# Neural-network predictions for known or invented materials (not simulated directly)

crystal  theory  interface dipole Δ [eV]
P-3m1 HfSe2(0001) on F-43m ZnS(110), fit 2  ML-r2SCAN+rVV10  -0.09
BaSe (100) (Fm-3m) on CaSO4 (001) (Cmcm), coincidence cell 3  ML-r2SCAN+rVV10  -0.35
Sc2C (0001) (P-3m1) on Bi2O2Te (103) (I4/mmm)  ML-r2SCAN+rVV10  0.17
TaN (10-10) (P-6m2) on CaMg2Sb2 (10-11) (P-3m1)  ML-r2SCAN+rVV10  1.34
Al4CO4 (010) (Cmc2_1) on Ba2CaWO6 (101) (I4/m)  ML-r2SCAN+rVV10  2.58
Ta2Se3 (10-1) (P2_1/m) on NbO2 (101) (I4_1/a)  ML-r2SCAN+rVV10  0.89
SiO2 (100) (I-42d) on SrBi2O4 (100) (C2/m)  ML-r2SCAN+rVV10  3.59
AlInN2 (110) (Pmc2_1) [wurtzite (10-10)] on Mg3BN3 (10-10) (P6_3/mmc)  ML-r2SCAN+rVV10  0.99
KH (110) (Fm-3m) on MgO (11-20) (P6_3mc)  ML-r2SCAN+rVV10  -1.94
Co2FeGa (110) (Fm-3m) on ScNbO4 (110) (P2/c)  ML-r2SCAN+rVV10  0.62
AgInSe2 (101) (I-42d) on KO (0001) (P-62m)  ML-r2SCAN+rVV10  2.56
Co (0001) (P6_3/mmc) on GeF2 (100) (P2_12_12_1)  ML-r2SCAN+rVV10  0.30
BeO (10-10) (P6_3mc) on HgF2 (110) (Fm-3m)  ML-r2SCAN+rVV10  0.52
V2AlC (0001) (P6_3/mmc) on Cu2CdSiS4 (010) (Pmn2_1)  ML-r2SCAN+rVV10  0.21
TaP (103) (I4_1md) on C (110) (Fd-3m)  ML-r2SCAN+rVV10  -0.77
P-3m1 La2O2Se(0001) on Fm-3m GeTe(110)  ML-r2SCAN+rVV10  -1.15
Cmcm YGe3(001) on Fm-3m CaO(100)  ML-r2SCAN+rVV10  2.05
ZrRu (100) (Pm-3m) on YScO3 (100) (Pnma), coincidence cell 2  ML-r2SCAN+rVV10  1.19
Fm-3m NaCl(110) on Immm K2PtS2(001), fit 2  ML-r2SCAN+rVV10  1.38
ZnS (110) (F-43m) on Si (110) (Fd-3m), coincidence cell 3  ML-r2SCAN+rVV10  -0.48
Sr2Si (100) (Pnma) on Cu2O (111) (Pn-3m)  ML-r2SCAN+rVV10  -2.11
AlSb (110) (F-43m) on Na3OCl (100) (Pm-3m)  ML-r2SCAN+rVV10  2.12
CaMg2N2 (0001) (P-3m1) on TmOI (001) (P4/nmm)  ML-r2SCAN+rVV10  0.21
MgB9N (0001) (R-3m) on ZnAs (001) (Pbca)  ML-r2SCAN+rVV10  -0.06